Approximate values from a learned model (not calculations).

At the ML-r2SCAN level, InY2N [P6_3/mmc] shows a plasma frequency ωp of 4.02 eV. At the ML-r2SCAN level, HfScTi2SiAg2S5 [Pm] shows a plasma frequency ωp of 2.32 eV.